| compound | symmetry | functional | remark | predicted band gap [eV] |
|---|---|---|---|---|
| Tb2ZnO4 | P2_1/c | ML-hybrid DFT (HSE06) | 4f levels left out | 4.68 |
| Ga(NO3)2(OH)·3H2O | P-1 | ML-hybrid DFT (HSE06) | - | 5.51 |
| Ca4Ni6SnTe8 | Cm | ML-GW (G0W0@r²SCAN) | - | 0.43 |
| Ba8SbSc4 | C2/m | ML-hybrid DFT (HSE06) | - | 0.00 |
| ScMnBr4 | P2/m | ML-hybrid DFT (HSE06) | - | 2.08 |
| CsLuF4 | I4_1/amd | ML-hybrid DFT (HSE06) | - | 8.47 |
| BaYGa3S7 | Cmm2 | ML-hybrid DFT (HSE06) | - | 3.41 |
| Zn2V2O7 | Fd-3m | ML-G0W0 with spin-orbit coupling | - | 2.19 |
| Mg6Al2O9 | R-3 | ML-hybrid DFT (HSE06) | - | 6.83 |
| Ba8GaAg2GePt2 | R3m | ML-hybrid DFT (HSE06) | - | 0.00 |
| Ba4Sr2In2GaO9F3 | P4mm | ML-DD-RSH-CAM with spin-orbit coupling | - | 4.59 |
| CuTeSeCl | Pmmn | ML-HSE06+D3 | - | 1.33 |
| Y12Sn5S28 | P1 | ML-hybrid DFT (HSE06) | - | 2.31 |
| Li2Tl2GeTe4 | Ibam | ML-DD-r²SCANH with spin-orbit coupling | - | 1.01 |
| Co2HfSe4 | C2/c | ML-HSE06+D3 | - | 1.11 |
| GePdW2O8 | P42/m | ML-hybrid DFT (HSE06) | - | 2.40 |
| ordered Na3Al0.5In0.5F6 | P-1 | ML-hybrid DFT (HSE06) | - | 7.69 |
| BiRuSnO6 | P312 | ML-hybrid DFT (HSE06) | - | 1.63 |
| SrPtSO6 | P312 | ML-hybrid DFT (HSE06) | - | 3.96 |
| Y3NiGaS7 | P63 | ML-hybrid DFT (HSE06) | - | 2.86 |
| Rb6Zn2O5 | C2/m | ML-hybrid DFT (HSE06) | - | 2.74 |
| Sn3B | Pmmn | ML-hybrid DFT (HSE06) | - | 0.00 |
| AgV3Cl8 | I-4 | ML-hybrid DFT (HSE06) | - | 0.84 |
| H37C22N5O15 | Pna2_1 | ML-hybrid DFT (HSE06) | - | 4.21 |
| Ba2ZnSe3 | P2_12_12_1 | ML-DD-r²SCANH with spin-orbit coupling | - | 3.23 |
| Rb6MgF8 | Fm-3m | ML-evGW0 | - | 10.15 |
| Mg7Zn24SnO32 | P1 | ML-hybrid DFT (HSE06) | - | 1.47 |
| RbY3Mg3Au23 | C2/m | ML-hybrid DFT (HSE06) | - | 0.00 |
| CuSe2O | P-421m | ML-DD-r²SCANH with spin-orbit coupling | - | 1.13 |
| Cd5O4S | Pnma | ML-hybrid DFT (HSE06) | - | 0.75 |
| C6H12N6O10Zn | P-1 | ML-G0W0 with spin-orbit coupling | - | 5.94 |
| InZrTaO6 | P1 | ML-hybrid DFT (HSE06) | - | 4.97 |